Cs₃IrH₈ [I4̄2m, #121] was studied in ML-DFT-r2SCAN, where its electron eff. mass (ab plane) equals 1.02 m_0.